Surrogate-model predictions

At the ML-estimated r2SCAN+rVV10 level, a rhombohedral RbNdSe2(10-14)/rhombohedral B6As(10-11) junction shows an ideal work of separation (W_sep) of 0.98 J/m^2.